Neither calculated nor measured, every value below is a machine-learned model's estimate of what the named method would find. Some random noise has been added.

For the interfacial work of separation (both surfaces relaxed, impurity retained by the one that binds it more strongly) for Li(110) on Ta$_{2}$C(0001) (anti-CdI2 structure) with a sheet density of 3.7e14 Cl atoms per cm² trapped beneath the film (remark: not checked against measurements), the estimated DFT-r2SCAN value is about 1.8 J m⁻².
Using estimated DFT-HSE06, we find that the binding energy for neutral defects (> 0 is attractive) for N on O's site next to interstitial N in ZrSiO4 (I41/amd) is about 2.8 eV.
The estimated DFT-HSE06 number for the binding energy (positive if they attract) (between neutral defects) of Al on Si's site next to Re on Si's site in α-quartz SiO2 (P3221) is about 3.09 eV.
In the case of the Al interstitial trapped by the dopant-decorated vacancy Mg3V in diamond cubic silicon, the sequential binding energy (energy with which the preformed neutral cluster holds one further neutral interstitial) from estimated DFT-HSE06 is 3.2 eV.
Based on estimated DFT-HSE06, the pairing energy (neutral pair from neutral constituents, isolated defects minus complex) for a Zr–Cd defect pair (Zrᵢ–Cd_Si) in diamond cubic Si (Fd3̄m, #227) is estimated at 1.90 eV.
For a vacancy of Cd next to P on Cd's site in zinc-blende CdTe (F-43m), estimated DFT-HSE06 gives the pair binding energy (isolated defects minus complex) for neutral pair from neutral constituents as 1.72 eV.
